{"formula": "RbHoZnTe3", "sg": "No. 90", "case": "temperature: 300 K", "xc": "ML-r2SCAN+rVV10", "isotopically pure lattice thermal conductivity [W/(m K)]": 0.99}
{"formula": "AgMg2InO4", "sg": "P21/c", "case": "at 300 K", "xc": "ML-r2SCAN+rVV10", "isotopically pure lattice thermal conductivity [W/(m K)]": 12.1}
{"formula": "Rb9CuAu2S6", "sg": "No. 113", "case": "temperature: 300 K", "xc": "ML-r2SCAN+rVV10", "isotopically pure lattice thermal conductivity [W/(m K)]": 0.51}
{"formula": "Sr2MgAs2", "sg": "No. 72", "xc": "ML-r2SCAN+rVV10", "mean lattice thermal conductivity with one isotope of each element at 300 K by the Boltzmann equation in r2SCAN [W/(m K)]": 2.30}